According to ML-RPBE, the (112) surface plane of HfWCu (Pnma) has an adsorption energy of H by RPBE of -0.9 eV.
At the ML-r²SCAN level, the (213) surface plane of Hf6NbV2P9Pt21 (I-4) shows an adsorption energy of H by r2SCAN of -0.6 eV.
According to ML-RPBE, the (112) surface plane of Ca6Ag5Al (Immm) has an adsorption energy of H by RPBE of -0.4 eV.
According to an ML model of the study of adsorption in HSE06+D4 (starting from r²SCAN's structures), the (-113) surface plane of CuYS2 (C2/c) has an adsorption energy of Cl by HSE06+D4 of -0.5 eV.
According to ML-RPBE, the (0001) surface of Fe2Al5 (P63/mmc) has an adsorption energy of O by RPBE of -1.6 eV.
According to ML-RPBE, the (111) surface plane of Mg2PdHg (Fm-3m) has an adsorption energy of H by RPBE of 0.0 eV.
At the ML-r²SCAN level, the (010) surface plane of ordered LaGe0.5Si1.5 (Pmm2) shows an adsorption energy of H by r2SCAN of -0.2 eV.
At the ML-r²SCAN level, the (110) surface of RhSi2 (Pmmn) shows an adsorption energy of Cl by r2SCAN of -1.3 eV.
At the ML model of the study of adsorption in HSE06 (starting from r²SCAN's structures) level, the (110) surface plane of K3Sb (Fm-3m) shows an adsorption energy of OH by HSE06 of -0.6 eV.
According to an ML model of the study of adsorption in HSE06 (starting from r²SCAN's structures), the (11-20) surface plane of CaLa3Rh8 (R3m) has an adsorption energy of H by HSE06 of -1.0 eV.
According to an ML model of the study of adsorption in HSE06 (starting from r²SCAN's structures), the (21-30) surface of ZrLi (P63/mmc) has an adsorption energy of C by HSE06 of 0.8 eV.
According to an ML model of the study of adsorption in HSE06 (starting from r²SCAN's structures), the (121) surface plane of YNiH3 (Pnma) has an adsorption energy of C by HSE06 of 3.1 eV.
At the ML-RPBE level, the (10-12) surface of LiCrV2S4 (P3m1) shows an adsorption energy of O by RPBE of -0.4 eV.
At the ML-RPBE level, the (111) surface plane of Co3Zn (Pm-3m) shows an adsorption energy of N by RPBE of -0.2 eV.
At the ML-r²SCAN level, the (10-11) surface of Pd3Te4 (R-3) shows an adsorption energy of C by r2SCAN of 4.4 eV.
At the ML-RPBE level, the (122) surface plane of ZrTaIr2 (Amm2) shows an adsorption energy of O by RPBE of -1.9 eV.
According to ML-r²SCAN, the (001) surface plane of Ca2AlNbO6 (C2/m) has an adsorption energy of NH3 by r2SCAN of -1.2 eV.
According to ML-RPBE, the (001) surface plane of TiV2W5 (I4/mmm) has an adsorption energy of CO by RPBE of -2.7 eV.
At the ML-RPBE level, the (111) surface plane of LaBiSe (P4/nmm) shows an adsorption energy of N by RPBE of 1.2 eV.
According to an ML model of the study of adsorption in HSE06+D4 (starting from r²SCAN's structures), the (010) surface of C15H14O4 (P-1) has an adsorption energy of F by HSE06+D4 of 0.8 eV.
According to an ML model of the study of adsorption in HSE06 (starting from r²SCAN's structures), the (010) surface of MoHfB (Cmcm) has an adsorption energy of H by HSE06 of -1.1 eV.
At the ML-RPBE level, the (100) surface plane of ScIn3CuS5 (C2/m) shows an adsorption energy of H by RPBE of 0.2 eV.
According to ML-r²SCAN, the (100) surface plane of Ni3Se2 (P-42_1m) has an adsorption energy of Cl by r2SCAN of -0.5 eV.
At the ML model of the study of adsorption in HSE06+D4 (starting from r²SCAN's structures) level, the (215) surface plane of HfO2 (I4_1/amd) shows an adsorption energy of F by HSE06+D4 of 1.5 eV.
According to ML-r²SCAN, the (0001) surface of Pt3Ag2Au4 (P-3m1) has an adsorption energy of O by r2SCAN of 2.7 eV.
At the ML-RPBE level, the (0001) surface plane of Bi2GaTe4 (R-3m) shows an adsorption energy of CO by RPBE of 0.0 eV.
According to ML-BEEF-vdW, on RPBE's structures, the (0001) surface plane of La2ZnSnO6 (R-3) has an adsorption energy of S by BEEF-vdW of 0.6 eV.
According to ML-r²SCAN, the (100) surface plane of MgSc4Al6O16 (Cm) has an adsorption energy of OH by r2SCAN of 1.3 eV.
According to an ML model of the study of adsorption in HSE06 (starting from r²SCAN's structures), the (221) surface plane of Rb2MnWO6 (Fm-3m) has an adsorption energy of OH by HSE06 of 0.9 eV.
According to ML-BEEF-vdW, on RPBE's structures, the (100) surface of Sr2Au2Ga (C2/m) has an adsorption energy of S by BEEF-vdW of -2.4 eV.
According to ML-RPBE, the (10-10) surface of NiRu2S6 (P321) has an adsorption energy of H by RPBE of -0.2 eV.
At the ML model of the study of adsorption in HSE06+D4 (starting from r²SCAN's structures) level, the (10-10) surface plane of Pd2BiSb (P-6m2) shows an adsorption energy of NH3 by HSE06+D4 of -0.6 eV.